{"formula": "cubic NbRuSb(100)/orthorhombic Sr2PdO3(101) interface", "xc": "ML-r2SCAN+rVV10 with HSE06 band edges", "valence-band offset (NbRuSb minus Sr2PdO3) [eV]": 1.07}
{"formula": "strontium titanium oxide Sr2Ti7O18", "sg": "P-1", "xc": "ML-r2SCAN meta-GGA", "remark": "without LO-TO splitting", "ω_max(Γ) [1/cm]": 995}
{"formula": "Ti-Sr-O glass (cation ratio Ti:Sr = 69:31)", "xc": "ML-r2SCAN with HSE06's shift", "remark": "a learned potential made the glass; this method failed a lab check", "predicted optical gap E_opt from Tauc extrapolation [eV]": 4.34}
{"formula": "InP(001)–YB12 interface", "xc": "ML-r2SCAN with HSE06 band edges", "remark": "this method failed a lab check", "electron injection barrier [eV]": 0.17}
{"formula": "Sr2Al21V6Ni2W9", "sg": "C2/m", "case": "(0 0 1)-oriented surface", "xc": "ML-r2SCAN meta-GGA", "specific surface energy [J m-2]": 1.00}
{"formula": "Ti7CN8", "sg": "Cm", "case": "titanium vacancy defect", "xc": "ML-HSE06 hybrid DFT", "remark": "further charges may be stable", "(0/+) CTL above the VBM [eV]": 0.61}
{"formula": "a-SiO2/RbO_x/a-HfO2", "xc": "ML-r2SCAN meta-GGA", "remark": "a learned potential made the glass; this method failed a lab check; the HfO2 is largely crystalline", "ΔV_th [V]": -2.192}
{"formula": "Hf2MgZr6Ga3Si12", "sg": "Imma", "case": "Ga and Si on each other's sites, charge: 0", "xc": "ML-r2SCAN meta-GGA", "close anti-site pair energy [eV]": -0.07}
{"formula": "Sr0.5Ca0.5ZrO3/Ca0.5Pb0.5Sn0.5Ti0.5O3 interface, (001) orientation, at the in-plane lattice constant of Ba0.5Pb0.5TiO3", "xc": "an ML model of a dielectric-dependent hybrid with spin–orbit coupling", "remark": "this method failed a lab check", "conduction-band offset (Ca0.5Pb0.5Sn0.5Ti0.5O3 minus Sr0.5Ca0.5ZrO3) [eV]": -1.01}
{"formula": "hexagonal Mg(0001) on cubic CeO2(111)", "xc": "ML-r2SCAN+rVV10 with HSE06 band edges", "remark": "this method failed a lab check", "electron injection barrier [eV]": 0.75}
{"formula": "La-Ta-Hf-O glass (cation ratio La:Ta:Hf = 40:33:27)", "xc": "ML-r2SCAN with HSE06's shift", "remark": "a learned potential made the glass; this method failed a lab check", "predicted optical gap E_opt from Tauc extrapolation [eV]": 5.12}
{"formula": "K2PbO3 (potassium metaplumbate)", "sg": "Cmcm", "xc": "ML-r2SCAN meta-GGA", "conduction-band effective mass [m_e]": 0.47}
{"formula": "PaBO4", "sg": "I4_1/amd", "xc": "ML-r2SCAN meta-GGA", "modulus of elasticity in shear [GPa]": 90}
{"formula": "Sc2MgPd", "sg": "P4/mmm", "xc": "ML-r2SCAN meta-GGA", "ħω_p [eV]": 4.26}
{"formula": "Al27.1B16.6O37.7N18.6 glass", "xc": "ML-r2SCAN+rVV10", "remark": "a learned potential made the glass", "formation energy E_f [eV per atom]": -2.31}
{"formula": "HgMg4Se5", "sg": "I-4", "xc": "ML-r2SCAN+rVV10, quasi-harmonic to first order", "mean linear thermal expansion coefficient at 300 K from r2SCAN [×10⁻⁶ K⁻¹]": 4.7}